Task: estimate the ML-r2SCAN meta-GGA result for cubic Sn7Ni4Al5 (110) (P-43m, no. 215).
Answer: surface energy 0.93 J/m2

Task: estimate the ML-r2SCAN+rVV10 result for a-Ta–Ti–La–O (15.6 at.% Ta, 9.9 at.% Ti, 6.4 at.% La and 68.2 at.% O) (remark: a learned potential made the glass).
Answer: density 6.54 g/cm³

Task: estimate the ML-r2SCAN meta-GGA result for a-Si–Y–Al–O–N (21.3 at.% Si, 14.5 at.% Y, 4.4 at.% Al, 37 at.% O and 22.7 at.% N) (remark: a learned potential made the glass).
Answer: predicted gap with tail states 3.49 eV

Task: estimate the ML-r2SCAN meta-GGA result for monoclinic LiLu2AgMg8Te12 (Pm, no. 6).
Answer: mean lattice thermal conductivity with one isotope of each element at 300 K by the Boltzmann equation in r2SCAN 0.93 W/(m K)